SrDyGe3 in Fmmm by ML-r2SCAN → E_form -0.68 eV/atom